At the ML-r²SCAN+rVV10 level, a-Al16.6Si12.9B12.1O37.4N21 (remark: a learned potential made the glass) shows a Young's modulus of elasticity of 133 GPa.

According to ML-r²SCAN+rVV10, a-Si32.7Ba1O66.3 (remark: a learned potential made the glass) has a Young's modulus of elasticity of 66 GPa.

According to ML-r²SCAN+rVV10, a-Te25.2Nb4.3Al3.7O66.8 (remark: a learned potential made the glass) has a Young's modulus of elasticity of 51 GPa.

According to ML-r2SCAN meta-GGA, amorphous tungsten-hafnium-nitrogen (83 at.% W, 8 at.% Hf and 9 at.% N) (remark: a learned potential made the glass; the modulus is about 15% above a fully relaxed glass's) has a Young's modulus of elasticity of 217 GPa.

According to ML-r2SCAN meta-GGA, cobalt-zirconium-silicon-boron metallic glass (58 at.% Co, 18 at.% Zr, 4 at.% Si and 20 at.% B) (remark: a learned potential made the glass; the modulus is about 15% above a fully relaxed glass's) has a Young's modulus of elasticity of 164 GPa.

At the ML-r²SCAN+rVV10 level, amorphous sodium-oxygen-hydrogen (45 at.% Na, 26 at.% O and 29 at.% H, mass density 1.558 g cm⁻³) (remark: a learned potential made the glass) shows a Young's modulus of elasticity of 29 GPa.

According to ML-r²SCAN+rVV10, a-In15.2Sn14.4Zn6.2Mg3.1O61 (remark: a learned potential made the glass) has a Young's modulus of elasticity of 116 GPa.

According to ML-r²SCAN+rVV10, a-La20.6Hf16.9O58.1N4.4 (remark: a learned potential made the glass) has a Young's modulus of elasticity of 100 GPa.